## amorphous Ti0.55Mg0.45OxNy (N/(N+O) = 0.61)
ML-r²SCAN results
remark: a learned potential made the glass
low-frequency dielectric constant: 23.2

## amorphous Ti0.58Si0.42O2
ML-r²SCAN results
remark: a learned potential made the glass
low-frequency dielectric constant: 11.5

## glassy Si–Ge–Ta–O (19.7 at.% Si, 9.8 at.% Ge, 3.3 at.% Ta and 67.2 at.% O)
ML-r²SCAN results
remark: a learned potential made the glass
low-frequency dielectric constant: 5.04

## amorphous Fe45Mg24Se31
ML-r²SCAN results
remark: a learned potential made the glass
low-frequency dielectric constant: 14.1

## amorphous Al0.65Mg0.35O1.325
ML-r²SCAN results
remark: a learned potential made the glass
low-frequency dielectric constant: 8.8

## amorphous Sr0.62P0.14Si0.13B0.11O1.395
ML-r²SCAN results
remark: a learned potential made the glass
low-frequency dielectric constant: 10.3

## amorphous Co41Bi39Al14Sr6 oxynitride with 82% N
ML-r²SCAN results
remark: a learned potential made the glass
low-frequency dielectric constant: 20.0

## amorphous Hf0.92Si0.08O2
ML-r²SCAN results
remark: a learned potential made the glass
low-frequency dielectric constant: 17.7

## amorphous B0.59Si0.41OxNy (N/(N+O) = 0.77)
ML-r²SCAN results
remark: a learned potential made the glass
low-frequency dielectric constant: 6.21

## amorphous Al0.75La0.19Si0.06O1.53
ML-r²SCAN results
remark: a learned potential made the glass
low-frequency dielectric constant: 11.4

## amorphous Si0.68Al0.28P0.04O1.88
ML-r²SCAN results
remark: a learned potential made the glass
low-frequency dielectric constant: 4.49

## amorphous Al0.7H0.3 (mass density 1.882 g cm⁻³)
ML-r²SCAN results
remark: a learned potential made the glass
low-frequency dielectric constant: 12.3

## amorphous Nb0.54La0.23Si0.23O2.155
ML-r²SCAN results
remark: a learned potential made the glass
low-frequency dielectric constant: 17.2

## amorphous Ba0.84Zr0.16O1.16
ML-r²SCAN results
remark: a learned potential made the glass
low-frequency dielectric constant: 17.8

## amorphous Si50P25B19Zr6 oxide
ML-r²SCAN results
remark: a learned potential made the glass
low-frequency dielectric constant: 4.46

## amorphous Hf46O31Lu23 oxide
ML-r²SCAN results
remark: a learned potential made the glass
low-frequency dielectric constant: 16.8